ML-r²SCAN gives a neutral Pm vacancy in Ba3Pm6O11F2 (P21) (Pm-rich) a defect formation energy of 11.71 eV.
ML-r²SCAN predicts that a neutral N vacancy in CrN (Fm-3m) (N-rich) has a defect formation energy of 2.26 eV.
ML-r²SCAN gives a neutral missing C atom in HfNiC (F-43m) (C-rich regime) a defect formation energy of 1.85 eV.
ML-HSE gives a neutral missing O atom in Y2MgZrO6 (R3) (O-rich regime) a defect formation energy of 6.89 eV.
ML-r²SCAN gives a neutral missing P atom in SrYAg6P4 (C2/m) (P-rich regime) a defect formation energy of 1.02 eV.
ML-r²SCAN predicts that a neutral W vacancy in Mg2MnWN4 (Pmn21) (W-rich) has a defect formation energy of 7.95 eV.
ML-r2SCAN+rVV10 gives a neutral missing Cl atom in C10H12Cl2CuN4O2 (P-1) (Cl-rich regime) a defect formation energy of 2.10 eV.
ML-r²SCAN predicts that a neutral Ge vacancy in Ti2GeSi3 (Im-3m) (Ge-rich) has a defect formation energy of 0.38 eV.
ML-r2SCAN+rVV10 gives a neutral missing S atom in Sc4AsP2S (P2/m) (S-rich regime) a defect formation energy of 4.83 eV.
ML-r²SCAN predicts that a neutral missing La atom in La3BiO6 (C2/m) (La-rich regime) has a defect formation energy of 9.67 eV.
ML-r²SCAN gives a neutral missing Pd atom in Pd5SbSe (P4/mmm) (Pd-rich regime) a defect formation energy of 0.17 eV.
ML-r²SCAN predicts that a neutral missing Te atom in TlAgTe3 (C2/c) (Te-rich regime) has a defect formation energy of 0.65 eV.
ML-r²SCAN gives a neutral missing O atom in lithium orthovanadate (Pmn21) (O-rich regime) a defect formation energy of 5.73 eV.
ML-r²SCAN predicts that a neutral missing Ni atom in Ni3AuGe6 (R-3m) (Ni-rich regime) has a defect formation energy of 1.38 eV.
ML-r²SCAN gives a neutral missing O atom in CdLu4Al6O16 (Cm) (O-rich regime) a defect formation energy of 5.17 eV.
ML-r²SCAN predicts that a neutral missing Ga atom in YCo5Ga2 (I4/mmm) (Ga-rich regime) has a defect formation energy of 1.72 eV.